Machine-learning estimates, not calculations

ML-HSE06 hybrid DFT predicts that a carbon dopant on an aluminum site next to a beryllium dopant on an aluminum site in alpha-aluminium oxide [R-3c, no. 167] has a complex binding energy for (Be_Al-C_Al) (q = +1) formed from Be_Al (q = 0) + C_Al (q = +1) (positive if bound) of 1.12 eV.
ML-estimated HSE06 hybrid DFT gives W on Hf's site next to a vacancy of O in HfO2 [Pca21] (remark: shallow levels aren't counted) an Ec − ε(2-/3-) of 1.05 eV.
ML-estimated HSE06 hybrid DFT predicts that an yttrium dopant on a silicon site next to an yttrium dopant on a silicon site in alpha-quartz silicon(IV) oxide has a complex binding energy for EF = Ev + Eg/2 (positive if bound) of -0.83 eV.
ML-predicted HSE06 hybrid DFT gives a hafnium dopant on a gallium site next to antisite arsenic on the gallium sublattice in zincblende gallium monoarsenide [F-43m, no. 216] (remark: shallow levels aren't counted) an ε(3+/2+) − Ev of 0.14 eV.
ML-HSE06 hybrid DFT gives a tellurium dopant on a nitrogen site next to antisite nitrogen on the silicon sublattice in beta-trisilicon tetranitride (remark: shallow levels aren't counted) an ε(+/0) − Ev of 1.64 eV.
estimated HSE06 hybrid DFT predicts that Al on Zr's site next to Sb on Zr's site in monoclinic ZrO2 [P21/c] has a complex binding energy for EF = Ev + Eg/2 (positive if bound) of 0.41 eV.
ML-HSE06 hybrid DFT predicts that a phosphorus dopant on a zinc site next to a nitrogen dopant on an oxygen site in indium gallium zinc oxide [P2/m, no. 10] (ordered alloy phase) (remark: shallow levels aren't counted) has an ε(+/0) − Ev of 2.92 eV.
surrogate HSE06 hybrid DFT gives a manganese dopant on a gallium site next to a silver dopant on a gallium site in wurtzite gallium mononitride a complex binding energy for (Ag_Ga-Mn_Ga) (q = +1) formed from Ag_Ga (q = 0) + Mn_Ga (q = +1) (positive if bound) of 0.9 eV.
estimated HSE06 hybrid DFT predicts that a carbon-site vacancy next to antisite silicon on the carbon sublattice in 4H-carborundum has a complex binding energy for neutral defects (positive if bound) of 1.21 eV.
ML-HSE06 hybrid DFT predicts that interstitial arsenic diffusion in titanium(IV) oxide [I41/amd, no. 141] (anatase, +3 charge state) has a migration barrier of 1.48 eV.
ML-predicted r2SCAN meta-GGA predicts that interstitial vanadium diffusion in zinc telluride [F-43m, no. 216] (zinc-blende, +1 charge state) has a migration barrier of 0.9 eV.
estimated HSE06 hybrid DFT gives Zn on Ca's site next to interstitial F in CaF2 [Fm-3m] (remark: shallow levels aren't counted) an Ec − ε(+/0) of 8.16 eV.